However they are worded, all statements below give machine-learned estimates of the named method's results, not calculations or measurements. Some random noise has been added.

Within ML-r2SCAN, the interfacial work of separation for an interface holding 0.44 ML of boron between niobium(110) and tetragonal zirconia-structured hafnium oxide (101) (remark: not checked against measurements) comes to about 1.1 J/m².
Estimated segregation energy (energy change on moving the dopant from inside the semiconductor to its most stable interface site) for an interface between HfMo2 (relaxed from COD 1522747) and SiGe(100) containing nitrogen substituting for Si (remark: an idealized interface) (ML-r2SCAN): about -2.3 eV.
ML-r2SCAN best-site segregation energy for an interface between a-Si0.9Ge0.1O2 and silicon(100) containing an extra gold atom between lattice sites (remark: an idealized interface; a learned potential made the glass): -1.7 eV.
With exchange and correlation described by ML-r2SCAN, the impurity-modified work of separation for titanium aluminide (101) bonded to polar orthorhombic hafnia-structured zirconia(210) with 4.3 atoms/nm² of oxygen in between (remark: not checked against measurements) is 1.5 J/m².
Using ML-HSE06, we find that the E_b (neutral pair from neutral constituents, positive = bound) for As at the Si position complexed with Se at the Si position in zinc-blende Si0.5Ge0.5 (F-43m, cubic, alloy with ordered site occupancy) is about 0.6 eV.
If ML-r2SCAN is used for the vanadium(110)/tellurium dioxide (101) interface after the addition of 3.5 fluorine atoms per square nanometre (remark: not checked against measurements), the resulting separation energy per unit area (after relaxation, impurity kept on the side that minimizes the energy) is about 4.04 J/m².
Turning to ruthenium(0001) in contact with O-terminated PdCoO2(0001) across an interface containing 1.3e15 sulfur atoms per square centimetre (remark: not checked against measurements), the ML-r2SCAN relaxed film-substrate work of separation amounts to 0.40 J/m².
If ML-HSE06 is used for the Zr self-interstitial adjacent to an Al atom occupying a Si lattice site in zircon-type ZrSiO₄, the resulting binding energy Eb (neutral defects, > 0 is attractive) is about 6.4 eV.
System: a single chromium interstitial at the tungsten digermanide (MoSi2 type)/silicon(111) interface (remark: an idealized interface); functional: ML-r2SCAN; segregation energy (final minus initial energy as the dopant leaves the semiconductor interior for the best interface site): about -1.3 eV.
The table lists the ML-r2SCAN interfacial dopant segregation energy for one beryllium atom in place of a host Si atom at the boundary between SiGe(100) and a film of lutetium monosilicide (remark: an idealized interface) as -1.8 eV.
Within the ML-HSE06 approximation, the binding energy (positive if they attract) (between neutral defects) for a pair made of the C interstitial and Y-site vanadium in C-type yttria takes the value about 4.3 eV.
The binding energy Eb (neutral pair from neutral constituents, isolated defects minus complex) obtained with ML-HSE06 for Cu on Ga's site next to interstitial Ta in zinc-blende GaP (F-43m) is about 2.9 eV.
Applied to the dopant-decorated vacancy Ge4V in Si (remark: all defects neutral), ML-HSE06 gives the total vacancy-dopant binding energy as 1.7 eV.
